Approximate values from a learned model for materials that may not exist (not simulated directly)

Task: estimate the ML-r²SCAN result for monoclinic Co1 Ge1 Na1 O4 (space group #10).
Answer: hole mass 5.2 mₑ

Task: estimate the ML-r²SCAN result for triclinic Ag2 Ge1 S3 (space group #1).
Answer: static k value 10.7